Within ML-r2SCAN+rVV10, tetragonal BaLaS₂F [#129] is found to have a me* in the ab plane of 0.3 m0.